{"compound": "IrO2(101) with a Na(110) overlayer", "method": "ML-r²SCAN+rVV10", "remark": "this method failed a lab check", "contact angle [degrees]": 0}
{"compound": "Li4In5Ga5Au6", "space_group": "Fm-3m", "method": "ML-DFT-r2SCAN", "reflectance (dip in reflectance) [%]": 65.3}